Rough figures, taken from calculations and perturbed at random

## WSe2 (P63/mmc), interstitial Ga atom [+1], bulk 2H
approximate r2SCAN results
remark: r2SCAN's barrier changed by -0.13 eV from the smaller supercell to the larger, so it may not be converged in the cell's size
energy barrier for diffusion (excluding formation) (within the (0 0 1) plane): 1.41 eV

## HfO2 (P21/c), Fe in interstitial configuration, q = +3, monoclinic, unpaired electrons: 3
approximate r2SCAN results
remark: If the spin changes on the way, to 5 unpaired electrons, the barrier in r2SCAN could be as low as 3.09 eV; If the spin changes on the way, to 5 unpaired electrons, the barrier in HSE06 could be as low as 2.86 eV
migration barrier (in all three dimensions): 3.78 eV

## LiTaO3 (R3c), Co in interstitial configuration in charge state +3, rhombohedral
approximate r2SCAN results
remark: At the highest saddle the closed shell isn't the lowest electronic state; If the spin changes on the way, to 2 unpaired electrons, the barrier in r2SCAN could be as low as 1.93 eV; If the spin changes on the way, to 2 unpaired electrons, the barrier in HSE06 could be as low as 1.76 eV; If the spin changes on the way, to 4 unpaired electrons, the barrier in r2SCAN in the smaller cell could be as low as 2.35 eV
hopping barrier for long-range diffusion (in all three dimensions): 2.8 eV

## HfSiO4 (I41/amd), migration of interstitial Cl, zircon-type, charge +1
approximate r2SCAN results
remark: The lowest form's or the saddle's largest moves, in the smaller cell and then in HSE06, add up to over 0.8 Å, so HSE06's value is less sure
hopping barrier for long-range diffusion (along [0 0 1]): 0.36 eV

## bixbyite In2O3, Hf_In–V_In pair in the -2 charge state
approximate HSE06 results
rate-limiting migration barrier (in all three dimensions): 3.03 eV

## quartz-type GeO2, mobile interstitial Zr carrying total charge +4
approximate r2SCAN results
diffusion barrier (along [0 0 1]): 0.19 eV

## SiC, diffusing Sn interstitials in charge state 0, 4H
approximate HSE06 results
remark: r2SCAN's barrier changed by +0.55 eV from the smaller supercell to the larger, so it may not be converged in the cell's size
migration energy (within the (0 0 1) plane): 2.94 eV

## BAs (F-43m), K atom at an interstitial site in charge state +1, zinc-blende
approximate r2SCAN results
hopping barrier for long-range diffusion (in all three dimensions): 1.71 eV